Machine-learning estimates, not calculations

compound	method	remark	ideal work of separation [J/m2]
Ir(110) on Bi4Ge3O12(110)	estimated r2SCAN+rVV10	this method failed a lab check: work of separation	1.97
RhSi(110) on YbSi2(11-21)	estimated r2SCAN+rVV10	-	2.43
Ta(100) on FeNi(101)	estimated r2SCAN+rVV10	-	4.08
Fd-3m ScNi2(110) on R-3m SrCN2(11-20)	estimated r2SCAN+rVV10	this method failed a lab check: work of separation	1.25
TeO3(01-12) on InF3(10-11)	estimated r2SCAN+rVV10	-	1.9
CaTi2O4(010) on PrB6(111)	estimated r2SCAN+rVV10	-	1.78
Li(110) on LiGaO2(010) (β-NaFeO2 structure)	estimated r2SCAN+rVV10	this method failed a lab check: a work of adhesion's change between two substrates	2.02
TaO2(100) on ZrTe(10-11)	estimated r2SCAN+rVV10	-	1.93
TiSi2(021) (Cmcm) on Nb3Sn(110)	estimated r2SCAN+rVV10	-	4.31
YSb(100) on YNi2(111)	estimated r2SCAN+rVV10	-	1.95
I-42d ZnSnP2(110) on R-3m KHoS2(10-14)	estimated r2SCAN+rVV10	-	0.6
Pnma Cr3C2(101) on P42/mnm GeO2(100)	estimated r2SCAN+rVV10	this method failed a lab check: work of separation	2.68
BaSiF6(11-20) on AlAs(110)	estimated r2SCAN+rVV10	-	0.27
Fd-3m C(100) on Fd-3m Y2Ti2O7(100)	estimated r2SCAN+rVV10	-	1.67
Ho(0001) on Sr2Ge(001)	estimated r2SCAN+rVV10	this method failed a lab check: work of separation	1.38
NaF(100) on SiC(110) (F-43m)	estimated r2SCAN+rVV10	-	0.88
CaZrO3(100) on BaMgF4(010)	estimated r2SCAN+rVV10	-	1.07
Cu2WS4(001) on Cu2ZnSnS4(100)	estimated r2SCAN+rVV10	-	0.23
Fm-3m CsF(100) on Cmcm InPO4(112)	estimated r2SCAN+rVV10	-	0.54
P63/mmc Tb(10-10) on C2/c SrAl4O7(100)	estimated r2SCAN+rVV10	this method failed a lab check: work of separation	1.63
TeO2(110) on Ag2BaS2(0001)	estimated r2SCAN+rVV10	-	0.57
Fm-3m Pt(100) on Fm-3m YB12(100)	estimated r2SCAN+rVV10	-	4.99
F-43m AgI(110) on Pm-3m UO3(110)	estimated r2SCAN+rVV10	-	0.28
Ta(110) on ZnO(11−20) (wurtzite structure)	estimated r2SCAN+rVV10	this method failed a lab check: a work of adhesion's change between two substrates	2.96
Li3PO4(110) (lithiophosphate structure)–Ce(001) interface	estimated r2SCAN+rVV10	this method failed a lab check: a work of adhesion's change between two substrates	0.71
K(110) on Sr2TiO4(001) (K2NiF4 structure)	estimated r2SCAN+rVV10	this method failed a lab check: a work of adhesion's change between two substrates	0.31
Fd-3m HfMo2(110) on Fd-3m Bi2Sn2O7(110)	estimated r2SCAN+rVV10	this method failed a lab check: work of separation	3.57
bcc W(110) on Nb3Pt(110)	estimated r2SCAN+rVV10	-	5.12
LaNi2(100) on NdTe(100)	estimated r2SCAN+rVV10	-	1.64
Cmcm TiSi2(010) on Pnnm FeAs2(010)	estimated r2SCAN+rVV10	this method failed a lab check: work of separation	2.4
TbHg(100) on Ta(110)	estimated r2SCAN+rVV10	-	3.12
C2/m TiO(20-1) on Fmmm Rb2P3(111)	estimated r2SCAN+rVV10	this method failed a lab check: work of separation	1.27